Machine-learning estimates, not calculations

Q: What does estimated HSE06 give for a complex of S substituting for O and interstitial Cu in β-Ga2O3 (remark: shallow levels aren't counted)?
A: The transition level below conduction band (+2/+1) is 2.31 eV.

Q: What does surrogate HSE06 give for F on N's site next to interstitial N in wurtzite GaN?
A: The binding energy (Fermi level at the conduction band's bottom) is 2.24 eV.

Task: estimate the estimated HSE06 result for the Al_Zn-Sn_Zn complex in zinc-blende ZnSe.
Answer: association energy for Al_Zn(+1) + Sn_Zn(0) → Al_Zn–Sn_Zn(+1) 0.21 eV

Q: What does estimated HSE06 hybrid DFT give for Au on Si's site next to vanadium (V, which isn't a vacancy) on Si's site in diamond cubic Si (Fd-3m)?
A: The binding energy (positive if they attract) (Au_Si(0) + vanadium_Si(0) → Au_Si–vanadium_Si(0)) is 1.39 eV.

Task: estimate the ML-predicted HSE06 result for the Mo_Hf-S_O complex in HfO2 (Pca21) (remark: shallow levels aren't counted).
Answer: location of ε(-2/-3) above the valence band edge 5.15 eV

Task: estimate the ML-estimated HSE06 result for Y at a Si site paired with a Cu interstitial in quartz (SiO2) (P3221) (remark: shallow levels aren't counted).
Answer: ε(0/-2) − E_V 6.7 eV

Q: What does estimated HSE06 give for I in place of one C atom paired with a vacancy on the Si site in 4H-SiC?
A: The equilibrium binding energy at mid-gap is 5.76 eV.

Q: What does ML-estimated HSE06 give for Fe on the Al sublattice and a single Sc atom replacing Al on neighbouring sites in wurtzite AlN (P63mc) (remark: shallow levels aren't counted)?
A: The transition level above valence band (+1/0) is 0.49 eV.

Task: estimate the ML-estimated HSE06 result for the Br_O-Sn_Zn complex in wurtzite ZnO.
Answer: binding energy (positive if they attract) (between neutral defects) -0.4 eV

Q: What does ML-predicted HSE06 give for the Si_C-K_i pair in C (Fd-3m)?
A: The association energy for Si_C(0) + K_i(+1) + 2 e⁻ → Si_C–K_i(-1) is -0.11 eV.

Q: What does ML-estimated HSE06 give for interstitial Al atoms in charge state -1 in GeO2 (α-quartz)?
A: The hopping barrier for long-range diffusion is 1.92 eV.

Task: estimate the ML-estimated r2SCAN result for Cl migration by the vacancy mechanism in TiO2 (I41/amd) (anatase, on O's site, paired with a vacancy of O, charge +1).
Answer: migration barrier 2.74 eV

Q: What does surrogate r2SCAN give for vacancy-assisted Ni on Al sites (with V_Al) in the -2 charge state in Al2O3 (θ-phase)?
A: The kinetic barrier to long-range diffusion is 2.82 eV.

Task: estimate the ML-HSE06 result for Ta(i) [+5] in HfZrO4 (ordered ferroelectric).
Answer: long-range migration barrier 2.49 eV

Task: estimate the ML-estimated r2SCAN result for the +1 state of B atom at an interstitial site in monoclinic ZrO2.
Answer: energy barrier for diffusion (excluding formation) 1.19 eV

Task: estimate the estimated HSE06 result for the W_Ga substitutional defect adjacent to a vacant P site in zinc-blende GaP (remark: shallow levels aren't counted).
Answer: +3/+2 ionization level above the VBM 0.02 eV

Task: estimate the ML-estimated HSE06 result for an extra C atom between lattice sites and Y at a site normally held by Ga on neighbouring sites in zinc-blende GaAs (F-43m).
Answer: binding energy when E_F lies at mid-gap 0.39 eV

Q: What does ML-estimated HSE06 give for a complex of a barium atom occupying a boron site and a F_As substitution in zinc-blende BAs (remark: shallow levels aren't counted)?
A: The transition level below conduction band (-1/-2) is 0.06 eV.

Q: What does ML-estimated r2SCAN give for the interstitial Co atom, q = +2 in HfSiO4 (I41/amd) (zircon-type)?
A: The long-range migration barrier is 0.62 eV.

Q: What does ML-predicted HSE06 give for interstitial chlorine beside oxygen at a phosphorus site in zinc-blende InP?
A: The association energy for O_P(+1) + Cl_i(-1) → O_P–Cl_i(0) is 1.5 eV.

Task: estimate the ML-predicted HSE06 result for lutetium replacing a gallium atom paired with a vacant gallium site in InGaZnO4 (P2/m) (an ordered alloy).
Answer: binding energy (Fermi level at the conduction band's bottom) 0.39 eV

Q: What does surrogate HSE06 give for Te substituting for Ge as a nearest neighbour of the S_Ge substitutional defect in diamond-cubic Ge (Fd-3m)?
A: The charge-neutral pair binding energy is 1.67 eV.

Task: estimate the surrogate HSE06 result for P on the O site next to a Cu atom at an interstitial site in rock-salt MgO.
Answer: defect-pair binding energy for P_O(0) + Cu_i(+1) → P_O–Cu_i(+1) 1.39 eV